Surrogate-model predictions

formula & symmetry & system & functional & result \\
\hline
α-Ge & - & substitutional O impurity adjacent to a substitutional vanadium impurity & ML-estimated HSE06 hybrid DFT & binding energy for O$_\text{Ge}^{×}$ + vanadium$_\text{Ge}$′ → (O$_\text{Ge}$–vanadium$_\text{Ge}$)′ (energy released on pairing) 1.41 eV \\
zinc-blende GaAs & F-43m & S on As's site next to interstitial K & ML-predicted HSE06 hybrid DFT & binding energy for n-type limit, E$_{F}$ = E$_{c}$ (energy released on pairing) 0.06 eV \\
monoclinic ZrO2 & P21/c & vacancy of O next to interstitial C & ML-predicted HSE06 hybrid DFT & binding energy for v$_\text{O}^{••}$ + C$_\text{i}^{••}$ → (v$_\text{O}$–C$_\text{i}$)$^{••••}$ (energy released on pairing) 0.58 eV \\
rutile (TiO$_{2}$) & - & In$_\text{Ti}$-Be$_\text{i}$ complex & ML-estimated HSE06 hybrid DFT & binding energy for In$_\text{Ti}^{×}$ + Be$_\text{i}^{••}$ → (In$_\text{Ti}$–Be$_\text{i}$)$^{••}$ (energy released on pairing) 0.11 eV \\